Machine-learning estimates, not calculations

1. diamond cubic Si [Fd-3m], Cl on Si's site next to S on Si's site: ML-predicted DFT-HSE06 (remark: shallow levels aren't counted) transition level below conduction band (+3/+2) 0.85 eV
2. hexagonal lanthana, O–Re complex (O_i–Re_La): ML-predicted DFT-HSE06 (remark: shallow levels aren't counted) transition level below conduction band (-2/-3) 0.62 eV
3. c-boron nitride, Cl–Sr complex (Cl_i–Sr_B): ML-DFT-HSE06 (remark: shallow levels aren't counted) transition level below conduction band (0/-1) 1.22 eV
4. HfZrO4 [Pc], Si on O's site next to Sr on Zr's site, an ordered alloy: ML-predicted DFT-HSE06 (remark: shallow levels aren't counted) transition level below conduction band (+2/0) 2.45 eV
5. zinc(II) oxide, F–Cr complex (F_i–Cr_i): surrogate DFT-HSE06 (remark: shallow levels aren't counted) transition level below conduction band (+2/+1) 1.78 eV
6. gallium(III) nitride, K–Be complex (K_i–Be_i): ML-estimated DFT-HSE06 (remark: shallow levels aren't counted) transition level below conduction band (+3/+1) 0.31 eV
7. MgO [Fm-3m], Nb on Mg's site next to O on Mg's site: estimated DFT-HSE06 (remark: shallow levels aren't counted) transition level below conduction band (+4/+3) 5.21 eV
8. monoclinic zirconium dioxide [P2_1/c], vacancy–Mg complex (V_Zr–Mg_Zr): ML-estimated DFT-HSE06 (remark: shallow levels aren't counted) transition level below conduction band (-2/-4) 2.98 eV
9. wurtzite AlN [P63mc], Hf on Al's site next to interstitial Fe: ML-DFT-HSE06 (remark: shallow levels aren't counted) transition level below conduction band (0/-1) 0.4 eV
10. theta-aluminum oxide, O–S complex (O_i–S_O): surrogate DFT-HSE06 (remark: shallow levels aren't counted) transition level below conduction band (+3/+2) 6 eV